Estimates for ideal, clean interfaces

formula  functional  separation work [J/m2]
film of tetragonal Hf2Si(101) on fcc Al(100)  ML-r2SCAN+rVV10  2.9